{"formula": "orthorhombic HfO(CO3)", "sg": "No. 61", "xc": "ML-DFT-HSE06", "remark": "without LO-TO splitting", "maximum zone-center phonon frequency (no LO-TO splitting) [cm^-1]": 1752}
{"formula": "BaTe(100) [Fm-3m]/InGaP2(100) [P-4m2] [zincblende (110)] heterojunction", "xc": "ML-r2SCAN+rVV10 with HSE06 band edges", "valence band step from the substrate to the film [eV]": -0.19}
{"formula": "triclinic Ni8Pt6Ga (1-12)", "sg": "No. 2", "xc": "ML-DFT-r2SCAN", "γ_surf [J m⁻²]": 1.74}
{"formula": "PtTe–monolayer arsenene interface", "xc": "ML-r2SCAN+rVV10 with HSE06 band edges", "remark": "this method failed a lab check", "Schottky barrier Φn [eV]": 1.10}
{"formula": "film of Ni(111) on B-terminated AlB2(10−14) (aluminium diboride type)", "xc": "ML-r2SCAN+rVV10", "remark": "this method failed a lab check", "work of separation W_sep [J m⁻²]": 3.78}
{"formula": "Ni9Ge", "sg": "Amm2", "xc": "ML-DFT-r2SCAN", "ħω_p [eV]": 4.43}
{"formula": "interface of PbSnxTi1−xO3 (x = 0.5) with SrxPb1−xSnO3 (x = 0.5), strained to BaZr0.5Ti0.5O3 (001)", "xc": "an ML model of a dielectric-dependent hybrid+SOC", "remark": "this method failed a lab check", "valence band step from the second layer to the first layer [eV]": 0.37}
{"formula": "amorphous Sn0.66Si0.34O2", "xc": "ML-DFT-r2SCAN", "remark": "a learned potential made the glass", "zero-frequency dielectric constant": 10.3}